A machine-learned model estimated all of the following values to approximate the stated functional; they are not calculations or measurements. Some random noise has been added.

For the binding energy (positive if they attract) (between neutral defects) for the Ta-Y pair (Ta(Ge)–Y(Si)) in zincblende SiGe (long-range-ordered alloy), the ML-predicted HSE06 value is 3.4 eV.
When Cl at an interstitial site trapped by a vacancy whose nearest neighbours include one In in Si (remark: all defects neutral) is treated with ML-predicted HSE06, the interstitial trapping energy is 3.63 eV.
Density functional theory with ML-predicted HSE06 puts the E_bind (neutral defects, positive = bound) for the tantalum–barium complex (Ta_i–Ba_Si) in Si-I at 2.7 eV.
The predicted interstitial trapping energy for a dopant-vacancy complex of composition Bi2V in diamond cubic Si (Fd-3m) after capturing one Ni atom in an interstitial position (remark: all defects neutral), using ML-predicted HSE06, is 2.28 eV.
The short answer is that the ML-predicted HSE06 binding energy (positive if bound) for neutral pair from neutral constituents for a substitutional Cr atom next to the Nb interstitial (Cr(Ge)–Nb(i)) in α-germanium is 2.86 eV.
The ML-predicted HSE06 data give the E_bind (energy released on pairing) for neutral pair from neutral constituents for the boron interstitial adjacent to yttrium at a substitutional site (B_i–Y_Si) in diamond cubic Si as 3.8 eV.
As for Zr on Ge's site next to interstitial Nb in zinc-blende SiGe (F-43m, an ordered alloy), the E_bind for neutral pair from neutral constituents (energy released on pairing) with ML-predicted HSE06 comes out at 1.39 eV.
ML-predicted HSE06 puts the cumulative binding energy for a vacancy decorated with one Al and one Sb on adjacent substitutional sites in α-germanium (remark: all defects neutral) at about 2.55 eV.
For reference, the ML-predicted HSE06 stepwise interstitial binding energy for the S interstitial bound to the dopant-decorated vacancy SiV in Ge (remark: all defects neutral) is about 4.0 eV.
Evaluating the binding energy of the complex (isolated defects minus complex) for neutral pair from neutral constituents for the nickel-sulfur pair (Ni_Ge–S_Ge) in Ge with ML-predicted HSE06 gives 2.0 eV.
What does ML-predicted HSE06 give for the incremental binding energy (separate cluster and interstitial minus the combined complex, all neutral) of an extra vanadium atom between lattice sites bound to a vacancy decorated with two Be on adjacent substitutional sites in diamond cubic Si? 2.3 eV.
For the E_bind (energy released on pairing) for neutral defects for B on Si's site next to interstitial Sc in diamond cubic Si (Fd-3m), the ML-predicted HSE06 value is 1.9 eV.
For reference, the ML-predicted HSE06 Eb (positive means attraction) for neutral pair from neutral constituents for the C-Bi pair (C_{Ge}–Bi_{Ge}) in zinc-blende Si0.5Ge0.5 (an ordered alloy) is 0.25 eV.
For the Y-Hf pair (Y(Ge)–Hf(i)) in zincblende Si0.5Ge0.5 (ordered alloy phase), ML-predicted HSE06 gives the binding energy of the complex (neutral defects, energy released on pairing) as 1.82 eV.
Our ML-predicted HSE06 estimate of the capture energy (drop in energy on adding one neutral interstitial to the neutral cluster) for the complex formed when one Cr atom in an interstitial position joins the Ge4V cluster in diamond cubic Si is 2.62 eV.
Our ML-predicted HSE06 estimate of the binding energy Eb (neutral defects, > 0 is attractive) for the (Naᵢ–Niᵢ) defect complex in zinc-blende SiGe (an ordered alloy) is 1.3 eV.
